Properties predicted by machine learning for known or invented materials (not calculations):

## Mg₃Cd₅Si₆Sb₁₂P₄ (P4₂/n, no. 86), (211) slab
ML-r²SCAN results
ionisation energy: 4.84 eV

## GdAl₃C₃ (P6₃/mmc, no. 194), (101̄1) slab
ML-r²SCAN results
ionisation energy: 3.82 eV

## TeO₃ (Pna2₁, no. 33), (100) slab
ML-r²SCAN results
ionisation energy: 8.25 eV

## InAlAsP (I212121), (110) surface
ML-r²SCAN results
ionisation energy: 5.57 eV

## HfGe₇O₁₆ (Immm, no. 71), (112) slab
ML-r²SCAN results
ionisation energy: 7.94 eV

## PbIn₂Te₄ (P2/m, no. 10), (110) slab
ML-r²SCAN results
ionisation energy: 5.31 eV

## CsKMg₂As₂ (P4mm, no. 99), (001) slab
ML-r²SCAN results
ionisation energy: 1.54 eV

## Si₃Se₂S₄ (Ibam, no. 72), (101) slab
ML-r2SCAN+rVV10 results
ionisation energy: 6.18 eV

## Ti₄Mo₃WS₁₂O₄ (Pmm2, no. 25), (100) slab
ML-r²SCAN results
ionisation energy: 5.72 eV

## La₃CeO₄Cl₄ (Pmm2, no. 25), (201) slab
ML-r2SCAN+U results
ionisation energy: 3.57 eV

## LaHfZr₄GeNbO₁₆ (P2₁, no. 4), (011) slab
ML-r²SCAN results
ionisation energy: 6.69 eV

## MoSeI (F4̄3m, no. 216), (100) slab
ML-r²SCAN results
ionisation energy: 5.03 eV